single-layer ZrSe₃ in contact with Ti₂CCl₂ by ML-r²SCAN+rVV10 => ideal work of separation (unrelaxed) 0.29 J m⁻²
single-layer SnSe₂ in contact with Sn(101) by ML-r²SCAN+rVV10 => ideal work of separation (unrelaxed) 0.87 J m⁻²
single-layer BiOI in contact with Sb(0001) by ML-r²SCAN+rVV10 => ideal work of separation (unrelaxed) 0.23 J m⁻²
single-layer WSe₂ in contact with NbC(100) by ML-r²SCAN+rVV10 => ideal work of separation (unrelaxed) 0.57 J m⁻²
single-layer SnO in contact with Mo(100) by ML-r²SCAN+rVV10 => ideal work of separation (unrelaxed) 2.40 J m⁻²
single-layer MoSSe (Se side down) in contact with Tl(0001) by ML-r²SCAN+rVV10 => ideal work of separation (unrelaxed) 0.46 J m⁻²
single-layer h-BN in contact with V(100) by ML-r²SCAN+rVV10 => ideal work of separation (unrelaxed) 1.88 J m⁻²
single-layer BiOCl in contact with Bi(011̄2) by ML-r²SCAN+rVV10 => ideal work of separation (unrelaxed) 0.24 J m⁻²
single-layer ZrNCl in contact with ZrSiSe by ML-r²SCAN+rVV10 => ideal work of separation (unrelaxed) 0.23 J m⁻²
single-layer GaS in contact with HfN(100) by ML-r²SCAN+rVV10 => ideal work of separation (unrelaxed) 1.91 J m⁻²
single-layer MoS₂ in contact with ZrC(100) by ML-r²SCAN+rVV10 => ideal work of separation (unrelaxed) 0.58 J m⁻²
single-layer PtS₂ in contact with VTe₂ by ML-r²SCAN+rVV10 => ideal work of separation (unrelaxed) 0.29 J m⁻²
single-layer h-BN in contact with Pt₃Sn(111) by ML-r²SCAN+rVV10 => ideal work of separation (unrelaxed) 0.42 J m⁻²
monolayer InSe on Pt3Sn(111) by ML-r²SCAN+rVV10 => ideal work of separation (unrelaxed) 0.57 J m⁻²
monolayer ZrNCl on TaSe2 by ML-r²SCAN+rVV10 => ideal work of separation (unrelaxed) 0.23 J m⁻²
single-layer MoTe₂ in contact with ZrTe₂ by ML-r²SCAN+rVV10 => ideal work of separation (unrelaxed) 0.27 J m⁻²